P63/mmc La(0001) on P-3m1 Pd3P2S8(0001) by ML-r2SCAN+rVV10 with HSE06 band edges (remark: this method failed a lab check) -> Schottky barrier height for electrons 0.8 eV
BaCd<sub>2</sub>O<sub>3</sub> [Immm, no. 71], lanthanum dopant on a barium site (LaBa), in the growth that favours it most by ML-r2SCAN with HSE06 band edges (remark: further charges may be stable) -> midgap formation energy -0.6 eV
CdGaAsS [R3m, no. 160], (01-12) facet by ML-r2SCAN+rVV10 -> ionization potential 5.6 eV
Ti<sub>2</sub>SiSe<sub>3</sub> [P-4m2, no. 115], (0 0 1) facet by ML-RPBE -> RPBE-calculated oxygen adsorption energy ΔE_O* 1.2 eV
monolayer α-In2Se3 (octahedral In down) on Cd(10-10) by ML-r2SCAN+rVV10 with HSE06 band edges (remark: this method failed a lab check) -> Schottky barrier height for electrons -0.5 eV
C6H4Cu2N2S2 [Ama2] by ML-r2SCAN+rVV10 -> predicted energy gap 1.4 eV
MgMnP<sub>2</sub>S<sub>8</sub> [P-3, no. 147] by ML-r²SCAN -> CBM effective mass 2.6 m_e
Zn<sub>2</sub>Si<sub>4</sub>Ag<sub>2</sub>GeTe<sub>12</sub> [I2<sub>1</sub>2<sub>1</sub>2<sub>1</sub>, no. 24], carriers: holes by ML-HSE06 with spin-orbit coupling where it matters, averaged at 300 K, over all directions -> HSE06 mean hole effective mass m<sub>h</sub>* 0.7 m_e